Values estimated by a neural network for real and hypothetical materials:

Pm-3m LaCd(100) on Fm-3m MgO(100) was studied in ML-r²SCAN+rVV10 (remark: this method failed a lab check), where its work of separation equals 0.65 J m⁻².
Within an ML model of a dielectric-dependent hybrid + spin-orbit coupling, the CaSnO3–CaHf0.25Sn0.75O3 heterointerface, strained to Sr0.5Ca0.5GeO3 (001) (remark: this method failed a lab check) is found to have a ΔEc (CaHf0.25Sn0.75O3 relative to CaSnO3) of 0.66 eV.
The (101) surface of Y2C2Te in Pnma was studied in ML-r2SCAN meta-GGA, where its E_vac − EF equals 3.08 eV.
The (110) surface of Ca8Ge7MoO24 in I4/mcm was studied in ML-r2SCAN meta-GGA, where its surface energy per unit area equals 1.31 J m⁻².